Compound, Space group, Case, Theory, Remark, Result
Gd7LaSi6O24, R3, -, ML-HSE06 hybrid DFT, -, maximum local magnetic moment 7.0 μ_B
Pd(111) on top of Cu2WS4(001), -, -, ML-r²SCAN+rVV10, -, interface dipole potential step ΔV 0.37 eV
V3B(PS4)6, P-4, -, ML-r2SCAN meta-GGA, -, spacing of the two lowest conduction bands in the spin channel of the CBM 0.01 eV
Co4P3S, Pm, -, ML-r²SCAN+rVV10, -, P(EF) 54 %
CaBNiO4, Cm, -, ML-r²SCAN+U, -, interband part of Im ε(ω) at a photon energy of 3 eV 1.23
AgPbBiCl6, P-31c, -, ML-r²SCAN with spin–orbit coupling, -, linear spin-splitting coefficient for holes 0.0000 eV Å
Bi8Ru4OP3, R-3m, -, ML-r2SCAN meta-GGA, -, "ωp,min 1.88 eV"
LiCrTi2O8, R3, -, ML-r²SCAN+U, -, vibrational free energy F_vib at T = 600 K -37 meV atom⁻¹
CuAgHg4, P4/mmm, -, ML-r2SCAN meta-GGA, -, "ωp,min 7.41 eV"
Zn3Rh2AgIn3, P-62m, -, ML-r2SCAN meta-GGA, -, ratio of absorption cross-section to particle volume for a small sphere suspended in water at wavelengths of 400 to 700 nm 16.7 μm²/μm³
RuSb2(010) on top of YCuO2(11-20), -, -, ML-r²SCAN+rVV10, -, shortest film–substrate distance 2.17 Å
Ag2ZnSiSe4(001) (I-42m) with a Sc2C(0001) overlayer, -, -, ML-r²SCAN+rVV10 with HSE06 band edges, this method failed a lab check, Schottky barrier height for holes 1.11 eV
WV2, P-3m1, -, ML-r2SCAN meta-GGA, -, hyperbolic window width 0.000 eV
V3Si(100) on top of Ca3SnO(100), -, -, ML-r²SCAN+rVV10, -, shortest film–substrate distance 2.03 Å
BeSiAs2, P-42c, As-on-Be antisite (As_Be), ML-DD-RSH-CAM, further charges may be stable, (+1/0) charge transition level below the CBM 0.22 eV
RbAsO3, Cmce, -, ML-r2SCAN meta-GGA, -, total magnetic moment per atom 0.000 μB per atom